Estimates, from a fitted model

# ML-estimated room-temperature thermal conductivity [W/(m K)]
K5HfP3 (P2_1/c, No. 14) is 1.21
MnRhSi is 10.5
S0.98Se0.02O3 is 2.59
NaCo0.08Ge1.92S4 is 1.53
BaKAs3O9 is 1.74
KRbAsPS5 is 0.87
SiSnHg2As4 is 1.73
Al0.8Ga0.2N is 27.3
LuIrSb is 9.3
EuY8Cu3O16 is 3.50
CoBiSeO is 3.29
Ba2GaSbS5 is 0.92
Mn5Bi3 is 1.95
La2Ta3N7 is 3.65
TbSiRh (P-62m, No. 189) is 12.1
MgLa2S4 is 1.51